a film of HfAu on ZrO₂ was studied in ML-r2SCAN meta-GGA (remark: a learned potential made the glass), where its unrelaxed work of separation equals 3.46 J/m².
a film of crystalline Sc on Al₂O₃ was studied in ML-r2SCAN meta-GGA (remark: a learned potential made the glass), where its unrelaxed work of separation equals 4.69 J/m².
Within ML-r2SCAN meta-GGA, a film of crystalline W₃TiN₄ on ZrO₂, interfacial oxygen 4.5 nm⁻² (remark: a learned potential made the glass) is found to have a unrelaxed work of separation of 4.60 J/m².
Within ML-r2SCAN meta-GGA, a film of Pb₃V on Al₂O₃ (remark: a learned potential made the glass) is found to have a unrelaxed work of separation of 0.31 J/m².
Within ML-r2SCAN meta-GGA, a film of Fe₃Cr on Al₂O₃ (remark: a learned potential made the glass) is found to have a unrelaxed work of separation of 2.13 J/m².
Within ML-r2SCAN meta-GGA, a film of RuSn on Al₂O₃ (remark: a learned potential made the glass) is found to have a unrelaxed work of separation of 0.32 J/m².
Within ML-r2SCAN meta-GGA, a film of Ga₃Ta on ZrO₂ (remark: a learned potential made the glass) is found to have a unrelaxed work of separation of 0.91 J/m².
Within ML-r2SCAN meta-GGA, a film of ReY on ZrO₂, interfacial oxygen 2 nm⁻² (remark: a learned potential made the glass) is found to have a unrelaxed work of separation of 4.11 J/m².